Compound  Symmetry  System  Functional  Remark  Result
Ge3WN6  P3m1  (10-11) surface, from the bulk band edges  ML-DFT (r2SCAN)  -  ionization potential 6.23 eV
LaCo2As2  I4/mmm  -  ML-DFT (r2SCAN)  -  free-carrier plasma frequency 3.92 eV
Mn₂FeO₃  C2/m  -  ML-r²SCAN+U  -  B0 161 GPa
(102̄) Li₉ZnIrPd₇Ga₆ surface  P2  -  ML-r²SCAN+rVV10  -  E_surf 1.21 J/m²
(0001) Hf₂Pd₄ZnAl surface  P3̄m1  -  ML-DFT (r2SCAN)  -  E_surf 1.76 J/m²
Bi₂Al₄O₉(010)/MgF₂(100)  -  -  ML-r²SCAN+rVV10 with HSE06 band edges  -  valence band step from MgF₂ to Bi₂Al₄O₉ 3.94 eV
Ba₇ZnSn₁₂O₃₂  Cm  -  ML-DD-r²SCANH with spin-orbit coupling  -  predicted energy gap 4.92 eV
a-SiO₂/(Nb,Sn)Ox/a-HfO₂ (Nb:Sn = 50:50 in the interlayer)  -  -  ML-DFT (r2SCAN)  a learned potential made the glass; this method failed a lab check; the HfO2 is largely crystalline  threshold voltage shift -0.159 V
(001) Ti₃V₃B₂Pb₂ surface  P4̄2m  -  ML-r²SCAN+rVV10  -  E_vac − EF 4.40 eV
amorphous Si94B6 oxynitride with 36% N  -  -  ML-r²SCAN with HSE06's shift  a learned potential made the glass; this method failed a lab check  predicted Tauc bandgap Eg 5.33 eV
non-crystalline 90ZnO–10SiO₂ (mol%)  -  -  ML-DFT (r2SCAN)  a learned potential made the glass  total dielectric constant (electronic + ionic) 11.3
junction between In₀.₈₁₂₅Ga₀.₁₈₇₅As₀.₃₁₂₅P₀.₆₈₇₅ and Ga₀.₃₁₂₅In₀.₆₈₇₅As on a (001) GaAs₀.₇₅Sb₀.₂₅ substrate  -  -  ML-HSE06 + SOC  this method failed a lab check  conduction band step from In₀.₈₁₂₅Ga₀.₁₈₇₅As₀.₃₁₂₅P₀.₆₈₇₅ to In₀.₆₈₇₅Ga₀.₃₁₂₅As -0.30 eV
(231) Cu₄AsP₈ surface  I4₁/a  -  ML-r²SCAN+rVV10  -  E_surf 0.90 J/m²
junction between β-Al₁.₅In₀.₂₅Ga₀.₂₅O₃ and β-AlGaO₃ on a (010) β-Al₀.₂₅Ga₁.₇₅O₃ substrate  -  -  an ML model of a dielectric-dependent hybrid + SOC  this method failed a lab check  valence band step from β-AlGaO₃ to β-Al₁.₅In₀.₂₅Ga₀.₂₅O₃ -0.19 eV
non-crystalline Sb₄₅Ge₂₁Se₃₄  -  -  ML-r²SCAN+rVV10  a learned potential made the glass  ΔEf -0.02 eV per atom
Ca₄Mn₁₉In₂Ge₄C₄  P3̄m1  -  ML-DFT (r2SCAN)  -  enthalpy of formation -0.19 eV per atom
TlLuTe2  R-3m  interstitial H  ML-r²SCAN+rVV10 with HSE06 band edges  further charges may be stable  (0/−1) CTL above the VBM 0.00 eV
YCu₂ deposited on ZnO(0001)  -  -  ML-DFT (r2SCAN)  -  interfacial energy -4.09 J/m²
CaPtGa₂O₅  P1  -  ML-hybrid DFT (HSE06)  -  predicted energy gap 2.52 eV
La₇ThPa₇SiO₃₂  P1  -  ML-DFT (PBEsol)  -  shear modulus 63 GPa
PdSi deposited on AlGaN₂(0001̄)  -  -  ML-r²SCAN with HSE06 band edges  this method failed a lab check  φBn 1.86 eV
orthorhombic HoRhO₃  -  Rh interstitial (Rhᵢ)  ML-hybrid DFT (HSE06)  further charges may be stable; 4f levels left out  (+1/0) CTL above the VBM 1.45 eV
Sr3CrN3  P63/m  -  ML-DFT (r2SCAN)  -  free-carrier plasma frequency 1.07 eV
non-crystalline Ge₅₈Si₈Te₃₄  -  -  an ML model of a learned potential  -  volumetric mass density 4.98 g/cm^3
Cu(111) on Ca-ended CaZrO3(010) (orthorhombic perovskite structure)  -  -  ML-r²SCAN+rVV10 with HSE06 band edges  -  φBn 2.15 eV
Al₂GeO₄F₂  Pnma  N incorporated on the O sublattice (NO)  ML-r²SCAN with HSE06 band edges  further charges may be stable  (0/−1) CTL above the VBM 3.38 eV
BaCoZnP2  P4/nmm  -  ML-DFT (r2SCAN)  -  B0 75 GPa
Y2O3  P-3m1  V on Y's site  ML-hybrid DFT (HSE06)  further charges may be stable  (0/−1) CTL above the VBM 4.22 eV
LiGdAgTe4  Pmm2  -  ML-hybrid DFT (HSE06)  -  predicted energy gap 0.00 eV
GaAs(110)/Rb₂CaH₄(001) junction  -  -  ML-r²SCAN+rVV10  this method failed a lab check  work of separation 0.21 J/m²
junction between KTaO₃ and Y₀.₅Bi₀.₅Ga₀.₇₅Lu₀.₂₅O₃ on a (001) PbSnO₃ substrate  -  -  an ML model of a dielectric-dependent hybrid + SOC  this method failed a lab check  conduction band step from KTaO₃ to Y₀.₅Bi₀.₅Ga₀.₇₅Lu₀.₂₅O₃ 1.13 eV
K2ScMo2O8F  P42/m  Mo and Sc on each other's sites, charge: 0  ML-r²SCAN+U  -  defect formation energy E_form of a closely spaced antisite pair 3.55 eV